ML-DFT-r2SCAN predicts that Ba3As6O6Bi8 (space group P-3) (at 300 K) has a heat capacity weighted anharmonic linewidth percent of frequency of 4.21. ML-DFT-r2SCAN predicts that V3P3S5O10 (space group C2/m) (for T = 300 K) has a heat capacity weighted anharmonic linewidth percent of frequency of 1.74. ML-r2SCAN+rVV10 predicts that BiAcRb6Se6 (space group P213) (for T = 300 K) has a heat capacity weighted anharmonic linewidth percent of frequency of 3.94. ML-r2SCAN+U gives Zn2NiTeO6 (space group C2/c) (at 300 K) a heat capacity weighted anharmonic linewidth percent of frequency of 1.53. ML-DFT-r2SCAN gives Al2Ag2TeS3 (space group C2) (for T = 300 K) a heat capacity weighted anharmonic linewidth percent of frequency of 4.61. ML-r2SCAN+U predicts that MnMgY2O6 (space group P21/c) (for T = 300 K) has a heat capacity weighted anharmonic linewidth percent of frequency of 1.66. ML-DFT-r2SCAN predicts that Mg2RaBaAsPF2 (space group P212121) (for T = 300 K) has a heat capacity weighted anharmonic linewidth percent of frequency of 2.19. ML-DFT-r2SCAN predicts that AgThAsO (space group I4/mmm) (for T = 300 K) has a heat capacity weighted anharmonic linewidth percent of frequency of 3.47. ML-r2SCAN+U+rVV10 predicts that FrTl7Fe8Cl24 (space group P4mm) (at 300 K) has a heat capacity weighted anharmonic linewidth percent of frequency of 7.57. ML-r2SCAN+rVV10 predicts that CuInPSe4 (space group I-4) (for T = 300 K) has a heat capacity weighted anharmonic linewidth percent of frequency of 3.21. ML-r2SCAN+rVV10 gives Cd4Ca2Se2SO3 (space group C2) (for T = 300 K) a heat capacity weighted anharmonic linewidth percent of frequency of 3.16. ML-DFT-r2SCAN predicts that AsTlSc2O4 (space group P-6m2) (at 300 K) has a heat capacity weighted anharmonic linewidth percent of frequency of 3.42. ML-r2SCAN+U gives Ag2ZnF4 (space group Pbam) (at 300 K) a heat capacity weighted anharmonic linewidth percent of frequency of 7.90. ML-r2SCAN+U predicts that CoSbTaO6 (space group P-31c) (for T = 300 K) has a heat capacity weighted anharmonic linewidth percent of frequency of 1.86. ML-r2SCAN+U predicts that Pt6Mo3Fe4O24 (space group I4mm) (for T = 300 K) has a heat capacity weighted anharmonic linewidth percent of frequency of 1.44. ML-DFT-r2SCAN gives Ho2SiO4Te (space group Pbcm) (for T = 300 K) a heat capacity weighted anharmonic linewidth percent of frequency of 1.74. ML-DFT-r2SCAN predicts that Na2Ca2Ge2O7 (space group P-31m) (at 300 K) has a heat capacity weighted anharmonic linewidth percent of frequency of 3.85. ML-r2SCAN+rVV10 predicts that CuKPS4 (space group P42/mnm) (for T = 300 K) has a heat capacity weighted anharmonic linewidth percent of frequency of 5.54. ML-r2SCAN+U predicts that Cs3CoF5 (space group I4/mcm) (at 300 K) has a heat capacity weighted anharmonic linewidth percent of frequency of 7.90. ML-DFT-r2SCAN gives SmBa2SbO6 (space group P21/c) (for T = 300 K) a heat capacity weighted anharmonic linewidth percent of frequency of 3.34. ML-DFT-r2SCAN predicts that Ni2TeO6 (space group P312) (for T = 300 K) has a heat capacity weighted anharmonic linewidth percent of frequency of 0.71. ML-DFT-r2SCAN predicts that CaAuCl5 (space group P-1) (at 300 K) has a heat capacity weighted anharmonic linewidth percent of frequency of 5.39. ML-r2SCAN+U+rVV10 predicts that Mn4RbCl9 (space group I41/a) (for T = 300 K) has a heat capacity weighted anharmonic linewidth percent of frequency of 6.04. ML-DFT-r2SCAN gives MgGaRhO4 (space group P4122) (at 300 K) a heat capacity weighted anharmonic linewidth percent of frequency of 0.59. ML-r2SCAN+rVV10 gives Zn5Mg3Sr2Ge10As20 (space group Cc) (for T = 300 K) a heat capacity weighted anharmonic linewidth percent of frequency of 1.51. ML-DFT-r2SCAN gives BaIn2P2 (space group P63/mmc) (at 300 K) a heat capacity weighted anharmonic linewidth percent of frequency of 1.06. ML-DFT-r2SCAN predicts that In2BaO4 (space group Pnma) (for T = 300 K) has a heat capacity weighted anharmonic linewidth percent of frequency of 2.24. ML-r2SCAN+rVV10 predicts that Ga2SiAg2GeSe8 (space group P1) (at 300 K) has a heat capacity weighted anharmonic linewidth percent of frequency of 2.97. ML-r2SCAN+U gives GaPdMn2O6 (space group P1) (for T = 300 K) a heat capacity weighted anharmonic linewidth percent of frequency of 1.51. ML-r2SCAN+rVV10 predicts that Fr3Ho2Br9 (space group R-3c) (at 300 K) has a heat capacity weighted anharmonic linewidth percent of frequency of 5.86. ML-r2SCAN+U gives MnNaBO3 (space group P-6) (for T = 300 K) a heat capacity weighted anharmonic linewidth percent of frequency of 4.28. ML-r2SCAN+rVV10 gives BaYNaSe3 (space group Pnma) (at 300 K) a heat capacity weighted anharmonic linewidth percent of frequency of 1.69.